At the ML model of a dielectric-dependent hybrid with spin–orbit coupling level, the β-(Al0.625Ga0.375)2O3/β-Ga2O3 heterojunction (substrate: β-Al0.25Ga1.75O3(010)) (remark: this method failed a lab check) shows an electron barrier from the first layer into the second of -1.31 eV.
At the ML-r²SCAN+U level, the interchange of one Ni atom and one P atom in barium nickel diphosphate in #14 (charge: 0) shows an energy to exchange two nearby atoms of 3.72 eV.
According to ML-r²SCAN with HSE06 band edges, a carbon interstitial defect in lanthanum zirconium oxide in #227 (in the growth that favours it most) (remark: further charges may be stable) has a formation energy with Fermi level in mid gap of 3.77 eV.
According to ML-r²SCAN+rVV10, a-Ge–Si–As–Te (18 at.% Ge, 8 at.% Si, 9 at.% As and 65 at.% Te) (remark: a learned potential made the glass) has a formation energy of 0.06 eV/atom.
At the ML-HSE06 with spin–orbit coupling level, Hg0.25Cd0.5Mg0.25S0.5Se0.375Te0.125/GaAs on GaAs(001) (remark: this method failed a lab check) shows an electron barrier from the first layer into the second of 0.60 eV.
According to ML-r2SCAN, the yttrium platinum silicide YPtSi3 in #11 (remark: without LO-TO splitting) has a highest zone-center phonon frequency of 433 cm⁻¹.
According to ML-r²SCAN+rVV10, a-Ti0.39Zr0.23Nb0.19Ba0.19Ox (remark: a learned potential made the glass) has a density of 4.74 g/cm³.
At the ML-HSE06 with spin–orbit coupling level, the Al0.875Ga0.125As0.625Sb0.375/In0.8125Al0.1875As0.75P0.25 heterojunction (substrate: InAs(001)) (remark: this method failed a lab check) shows a hole barrier from the first layer into the second of 0.18 eV.
According to ML-r2SCAN, AlCo2Os2RuF18 in #148 has a mean electron effective mass of 23.7 electron masses.
According to ML-r²SCAN+rVV10, a-Zr0.43La0.31Hf0.26Ox (remark: a learned potential made the glass) has a density of 6.71 g/cm³.
At the ML-HSE06 with spin–orbit coupling level, GaAs0.3125Sb0.6875/In0.1875Al0.8125As0.6875Sb0.3125 on GaSb(001) (remark: this method failed a lab check) shows a hole barrier from the first layer into the second of 0.51 eV.
At the ML-r²SCAN+rVV10 level, Cu(001) on Ti5Si3(10−10) (Mn5Si3 structure) (remark: this method failed a lab check) shows a work of separation of 3.50 J/m².